Surrogate-model predictions

P6/mmm LaGa2(0001) on Pm-3m ZrRu(100) / ML-predicted r2SCAN+rVV10 / work of separation 3.77 J/m²
orthorhombic CrB (010) grown on tetragonal Ba<sub>2</sub>ZrO<sub>4</sub> (001) / ML-predicted r2SCAN+rVV10 (remark: this method failed a lab check: work of separation) / work of separation 1.47 J/m²
tetragonal NbPd<sub>3</sub> (101) grown on cubic Xe (110) / ML-predicted r2SCAN+rVV10 (remark: this method failed a lab check: work of separation) / work of separation 0.37 J/m²
L12 NbIr<sub>3</sub> (110) grown on bcc Na (100) / ML-predicted r2SCAN+rVV10 / work of separation 2.08 J/m²
cubic SiC<sub>2</sub>N<sub>4</sub> (111) grown on orthorhombic InI (001) / ML-predicted r2SCAN+rVV10 / work of separation 0.61 J/m²
fcc Pt (111) grown on orthorhombic PtGe (101) / ML-predicted r2SCAN+rVV10 / work of separation 3.45 J/m²
cubic YIr<sub>2</sub> (111) grown on rhombohedral Pt<sub>2</sub>Te<sub>3</sub> (0001) / ML-predicted r2SCAN+rVV10 / work of separation 2.04 J/m²
cubic LuPd (111) grown on cubic AlAs (111)A / ML-predicted r2SCAN+rVV10 (remark: this method failed a lab check: work of separation) / work of separation 2.14 J/m²
tetragonal BaNb<sub>7</sub>O<sub>9</sub> (001) grown on kagome CoSn (10-10) / ML-predicted r2SCAN+rVV10 / work of separation 1.26 J/m²
cubic ScSe (100) grown on tetragonal AlGaAs<sub>2</sub> (112) [zincblende (110)] / ML-predicted r2SCAN+rVV10 (remark: this method failed a lab check: work of separation) / work of separation 0.86 J/m²
Pm-3m Ba3SnO(110) on Im-3m Ta(110) / ML-predicted r2SCAN+rVV10 / work of separation 1.4 J/m²
cubic YSe (100) grown on cubic Mo<sub>3</sub>Ge (100) / ML-predicted r2SCAN+rVV10 / work of separation 2.05 J/m²